Machine-learning estimates, not calculations

Compound  Method  Remark  Interface separation energy [J/m^2]
Ge2Sb2Te5 (0001) grown on SnO2 (110)  estimated r²SCAN+rVV10  -  0.4
ScS (100) grown on Pd4Se (001)  estimated r²SCAN+rVV10  -  2.9
Ti2C (111) grown on ThN (111)  estimated r²SCAN+rVV10  -  3.9
Pm-3m ThRh3(111) on I4/mcm Ta2Si(211)  estimated r²SCAN+rVV10  -  4.3
Cr3C2 (001) grown on MgB2 (10-10)  estimated r²SCAN+rVV10  -  5.1
CuAl (10-1) grown on VP (10-10)  estimated r²SCAN+rVV10  -  2.1
LiPd (10-10) grown on SrS (100)  estimated r²SCAN+rVV10  this method failed a lab check: work of separation  1.2
Ta2Ni (110) grown on NbO (110)  estimated r²SCAN+rVV10  -  4.2
Pm-3m RuAl(111) on Im-3m Li(110)  estimated r²SCAN+rVV10  -  2.8
Sr2SnS4 (010) grown on Sr4As2O (001)  estimated r²SCAN+rVV10  -  0.8
tetragonal YSi2 (103) grown on ZrN (100)  estimated r²SCAN+rVV10  -  1.8
Sn (100) grown on BiCuS2 (001)  estimated r²SCAN+rVV10  this method failed a lab check: work of separation  0.5
Cmcm ZrSi2(021) on R-3m KLaS2(0001)  estimated r²SCAN+rVV10  this method failed a lab check: work of separation  0.3
Ta2Se (001) grown on SrRuO3 (010)  estimated r²SCAN+rVV10  -  0.7
TiSi (210) grown on AuZn (110)  estimated r²SCAN+rVV10  -  2.2
cubic C (100) grown on cubic CdS (110)  estimated r²SCAN+rVV10  -  2.2